ML-r2SCAN+rVV10 gives ML WS2 supported on Bi (0001) a rigid work of separation of 0.28 J m-2.
ML-r2SCAN+rVV10 predicts that monolayer PtTe2 on TaC(100) has a rigid work of separation of 0.96 J m-2.
ML-r2SCAN+rVV10 gives monolayer GaS on Ir(100) a rigid work of separation of 1.44 J m-2.
ML-r2SCAN+rVV10 predicts that monolayer BiOI on 1T-TaS2 has a rigid work of separation of 0.25 J m-2.